non-crystalline 52SrO–42TiO2–6BaO (mol%)
functional: ML-r2SCAN+rVV10
remark: a learned potential made the glass
Young's modulus (Y): 65 GPa

non-crystalline 52.3In2O3–19.3Al2O3–11.9Ga2O3–16.5SnO2 (mol%)
functional: ML-r2SCAN+rVV10
remark: a learned potential made the glass
Young's modulus (Y): 116 GPa

non-crystalline Al6Si13Se81
functional: ML-r2SCAN+rVV10
remark: a learned potential made the glass
Young's modulus (Y): 13.1 GPa

non-crystalline 78.8SrO–21.2Nb2O5 (mol%)
functional: ML-r2SCAN+rVV10
remark: a learned potential made the glass
Young's modulus (Y): 57 GPa

a-Fe63Co16Sc15B6
functional: ML-r2SCAN
remark: a learned potential made the glass; the modulus is about 15% above a fully relaxed glass's
Young's modulus (Y): 119 GPa

non-crystalline Y26As26Te39Se9
functional: ML-r2SCAN+rVV10
remark: a learned potential made the glass
Young's modulus (Y): 33.5 GPa

non-crystalline 59.8ZnO–37.1GeO2–3.1Ga2O3 (mol%)
functional: ML-r2SCAN+rVV10
remark: a learned potential made the glass
Young's modulus (Y): 82 GPa

amorphous Ta61Li39 oxide
functional: ML-r2SCAN+rVV10
remark: a learned potential made the glass
Young's modulus (Y): 89 GPa